Estimates for ideal, clean interfaces

NbIr (101) on a MnPt (101) substrate
functional: ML-estimated r2SCAN+rVV10
work of separation (WoS): 4.4 J/m2

W₂B (211) on a WC (10-10) substrate
functional: ML-estimated r2SCAN+rVV10
work of separation (WoS): 5.38 J/m2

TaN (10-10) (P-6m2) on a Nb₂C (100) substrate
functional: ML-estimated r2SCAN+rVV10
work of separation (WoS): 3.05 J/m2

Pnnm CuSe2(101) on F-43m GaN(100)
functional: ML-estimated r2SCAN+rVV10
remark: this method failed a lab check: work of separation
work of separation (WoS): 2.35 J/m2

Ni₂In₃ (10-10) on a PtGe₂ (010) substrate
functional: ML-estimated r2SCAN+rVV10
work of separation (WoS): 2.2 J/m2

Ti₃InN (111) on a Bi₂Te₂Se (0001) substrate
functional: ML-estimated r2SCAN+rVV10
remark: this method failed a lab check: work of separation
work of separation (WoS): 1.57 J/m2

Pt (110) on a TaGe₂ (10-10) substrate
functional: ML-estimated r2SCAN+rVV10
work of separation (WoS): 4.52 J/m2

Au(001) on Ga-ended Ti2GaC(0001) (211 MAX structure)
functional: ML-estimated r2SCAN+rVV10
remark: this method has passed no lab check, and failed one on pairs that react
interfacial cleavage energy: 2.68 J/m2

cubic GaN (110) on a TlI (010) substrate
functional: ML-estimated r2SCAN+rVV10
work of separation (WoS): 0.61 J/m2

NdTe (100) on a ZnIn₂Te₄ (100) substrate
functional: ML-estimated r2SCAN+rVV10
remark: this method failed a lab check: work of separation
work of separation (WoS): 0.63 J/m2

Mo (100) on a TlAlF₄ (001) substrate
functional: ML-estimated r2SCAN+rVV10
remark: this method failed a lab check: work of separation
work of separation (WoS): 0.51 J/m2

FePt (100) on a Rb₂O (100) substrate
functional: ML-estimated r2SCAN+rVV10
remark: this method failed a lab check: work of separation
work of separation (WoS): 0.65 J/m2

ScPt₃ (100) on a BeO (11-20) substrate
functional: ML-estimated r2SCAN+rVV10
remark: this method failed a lab check: work of separation
work of separation (WoS): 1 J/m2

CaO (100) on a WO₃ (001) substrate
functional: ML-estimated r2SCAN+rVV10
work of separation (WoS): 0.41 J/m2

P-3m1 Sc2C(0001) on P-3c1 Mg4Nb2O9(0001)
functional: ML-estimated r2SCAN+rVV10
remark: this method failed a lab check: work of separation
work of separation (WoS): 2.43 J/m2

TiN (100) on an AgCl (100) substrate
functional: ML-estimated r2SCAN+rVV10
remark: this method failed a lab check: work of separation
work of separation (WoS): 1.01 J/m2

LuRh₂ (111) on a Pb (111) substrate
functional: ML-estimated r2SCAN+rVV10
work of separation (WoS): 2.45 J/m2

IrGe₄ (0001) on a Mg₂Sn (111) substrate
functional: ML-estimated r2SCAN+rVV10
remark: this method failed a lab check: work of separation
work of separation (WoS): 1.34 J/m2

HoRh (110) on a NbP (001) substrate
functional: ML-estimated r2SCAN+rVV10
work of separation (WoS): 3.51 J/m2

Nb₂Se (100) on a Cu (100) substrate
functional: ML-estimated r2SCAN+rVV10
work of separation (WoS): 2.28 J/m2

Na (110)/N-terminated antiperovskite-type Ti₃AlN (001) interface
functional: ML-estimated r2SCAN+rVV10
remark: this method has passed no lab check, and failed one on pairs that react
interfacial cleavage energy: 0.84 J/m2

Sb₂Se₃ (101) on a NaCl (110) substrate
functional: ML-estimated r2SCAN+rVV10
work of separation (WoS): 0.21 J/m2

NiMnSb (110) on a ZnTiO₃ (10-14) substrate
functional: ML-estimated r2SCAN+rVV10
remark: this method failed a lab check: work of separation
work of separation (WoS): 1.29 J/m2

PtGe₂ (110) on a Ta (110) substrate
functional: ML-estimated r2SCAN+rVV10
work of separation (WoS): 3.6 J/m2